Calculated results with some random noise added

1. ordered crystalline InGaZnO4, Hf_i diffusion, q=+4: approximate r²SCAN (remark: In r2SCAN a form with the displaced host atom further from the guest, or the host further rearranged, lies up to 0.9 eV below the lowest compact form) [0 1 0] migration barrier 1.21 eV
2. ordered zinc-blende InGaAs2, La_i diffusion, q=+3: approximate r²SCAN barrier to migration along the (0 0 1) plane 0.63 eV
3. hcp Ru, diffusion of Ru-site In via Ru vacancies: approximate r²SCAN energy barrier for three-dimensional migration 2.28 eV
4. zinc-blende BN, Pd_i diffusion, q=0: approximate r²SCAN energy barrier for three-dimensional migration 2.65 eV
5. anatase TiO2, F_i diffusion, q=-1: approximate r²SCAN energy barrier for three-dimensional migration 0.24 eV
6. β-Ga2O3, C_i diffusion, q=0: approximate HSE06 [0 1 0] migration barrier 1.54 eV